Sr2Pd4Sb3As in P-4m2 by ML-DFT-r2SCAN -> root-mean-square Fermi velocity 5.5 ×10⁵ m/s
AlCrSe2 in P-3m1 by ML-r2SCAN+rVV10 -> root-mean-square Fermi velocity 3.1 ×10⁵ m/s
V4Hf2Sb5 in P63/mmc by ML-DFT-r2SCAN -> root-mean-square Fermi velocity 2.2 ×10⁵ m/s
tetragonal B4Ca in P4/mbm by ML-DFT-r2SCAN -> root-mean-square Fermi velocity 5.3 ×10⁵ m/s
tetragonal Dy2NbZn in P4/mmm by ML-DFT-r2SCAN -> root-mean-square Fermi velocity 4.0 ×10⁵ m/s
hexagonal BiMo2Ni3 in P6_3/mmc by ML-DFT-r2SCAN -> root-mean-square Fermi velocity 2.3 ×10⁵ m/s
Zn2Sb2Rh7Au in R32 by ML-DFT-r2SCAN -> root-mean-square Fermi velocity 3.4 ×10⁵ m/s
YGa5Al2 in Immm by ML-DFT-r2SCAN -> root-mean-square Fermi velocity 8 ×10⁵ m/s
monoclinic AlS4V in P2/m by ML-r2SCAN+rVV10 -> root-mean-square Fermi velocity 2.2 ×10⁵ m/s
La4C3Al4S4 in P-4m2 by ML-DFT-r2SCAN -> root-mean-square Fermi velocity 4.5 ×10⁵ m/s
monoclinic Hf2MgN6Re3 in C2/m by ML-DFT-r2SCAN -> root-mean-square Fermi velocity 3.7 ×10⁵ m/s
tetragonal As4Ca2Cu3Zn in P-4m2 by ML-DFT-r2SCAN -> root-mean-square Fermi velocity 11 ×10⁵ m/s
orthorhombic AuInTi in Fddd by ML-DFT-r2SCAN -> root-mean-square Fermi velocity 2.5 ×10⁵ m/s
orthorhombic Ag2BaGaZn in Imm2 by ML-DFT-r2SCAN -> root-mean-square Fermi velocity 6.3 ×10⁵ m/s
CsAu4Sb12 in Im-3 by ML-DFT-r2SCAN -> root-mean-square Fermi velocity 4.8 ×10⁵ m/s
orthorhombic La5OsRh2 in Pbam by ML-DFT-r2SCAN -> root-mean-square Fermi velocity 2.9 ×10⁵ m/s
Sc2Bi in R-3m by ML-DFT-r2SCAN -> root-mean-square Fermi velocity 2.9 ×10⁵ m/s
tetragonal Al2OsTi5 in I4/mmm by ML-DFT-r2SCAN -> root-mean-square Fermi velocity 2.4 ×10⁵ m/s
Sr2Ca6AlV3 in I-43m by ML-DFT-r2SCAN -> root-mean-square Fermi velocity 2.0 ×10⁵ m/s
orthorhombic AlLa4Si10Zr in Pmm2 by ML-DFT-r2SCAN -> root-mean-square Fermi velocity 5.0 ×10⁵ m/s
orthorhombic GaIr2Ta in Cmcm by ML-DFT-r2SCAN -> root-mean-square Fermi velocity 4.7 ×10⁵ m/s
trigonal AuGa3Mg2 in P3m1 by ML-DFT-r2SCAN -> root-mean-square Fermi velocity 10 ×10⁵ m/s
trigonal AgCa6Pt2 in P-31m by ML-DFT-r2SCAN -> root-mean-square Fermi velocity 4.4 ×10⁵ m/s
trigonal Ag2NbO3 in P31m by ML-DFT-r2SCAN -> root-mean-square Fermi velocity 6.6 ×10⁵ m/s